Estimates for ideal, clean interfaces

orthorhombic V2MoO8(010) on top of fergusonite NdNbO4(010); ML-predicted r²SCAN+rVV10; work of separation: 1.44 J m⁻²
Pt(111)/W5Si3-structured Mo5Si3(101) stack; ML-predicted r²SCAN+rVV10 (remark: this method has passed no lab check, and failed one on pairs that react); work of separation: 4.71 J m⁻²
tetragonal NbAs(001) on top of orthorhombic CaAg(010); ML-predicted r²SCAN+rVV10; work of separation: 2.05 J m⁻²
Cmmm Ta5B6(010) on P42/mnm MgH2(110); ML-predicted r²SCAN+rVV10 (remark: this method failed a lab check: work of separation); work of separation: 1.79 J m⁻²
orthorhombic ZrGe2(001) on top of CsCl-type NdCd(110); ML-predicted r²SCAN+rVV10; work of separation: 2.08 J m⁻²
P63/mcm Zr5Si3(10-10) on Fd-3m La2Zr2O7(110); ML-predicted r²SCAN+rVV10 (remark: this method failed a lab check: work of separation); work of separation: 1.35 J m⁻²
Pt(001)/W5Si3-structured Mo5Si3(101) stack; ML-predicted r²SCAN+rVV10 (remark: this method has passed no lab check, and failed one on pairs that react); work of separation: 4.65 J m⁻²
monoclinic TiO(20-1) on top of cubic YbHg(110); ML-predicted r²SCAN+rVV10; work of separation: 1.71 J m⁻²